Machine-learning estimates, not calculations

With surrogate HSE06, we obtain for the Si_Ga substitutional defect adjacent to Te at a site normally held by As in ZB GaAs a pair binding energy for a Fermi level at the conduction band's bottom of -0.25 eV.

With ML-HSE06, we obtain for an extra, interstitial gallium atom next to a nitrogen interstitial in wurtzite GaN a binding energy (positive if they attract) (Fermi level at the valence band's top) of -1.3 eV.